Estimates from a network trained on simulations for real and hypothetical materials:

Calculations on BiCrO3 (R3c) with ML-r2SCAN yield a direction-averaged coefficient of linear thermal expansion (CLTE) at room temperature of 8 ppm/K.
With ML-HSE06, we obtain for P_Si in tetragonal NaCuHgSiSe4 (I-4) (remark: further charges may be stable) an E(0/+1) - E_VBM of 1.2 eV.
With ML-r²SCAN+rVV10 with HSE06 band edges, we obtain for NiAl(110) on Ti-ended PbTiO3(100) (tetragonal perovskite structure) a Schottky barrier Φ_n of 0.6 eV.
With ML-r2SCAN, we obtain for tetragonal Hf4Sc3Ta8C14 (P4) a predicted band gap of 0.0 eV.